# Output of a DFT surrogate for real and hypothetical materials

ML-r²SCAN with HSE06 band edges run on GaAl4N5 (Cmc21), Eu on Al's site (remark: further charges may be stable) finished: acceptor ionization energy (0/-) = 3.47 eV